Predictions of a model fitted to DFT for known or invented materials.

Calculations on non-crystalline GeSbS (atomic ratio Ge:Sb:S = 16:30:54) with ML-r²SCAN+rVV10 (remark: a learned potential made the glass) yield a dens. of 3.92 g/cm³.
Calculations on Cr(110) on MoN-ended MoN(11−20) (δ-MoN structure) with ML-r²SCAN+rVV10 (remark: this method failed a lab check) yield an interfacial work of separation of 4.09 J/m^2.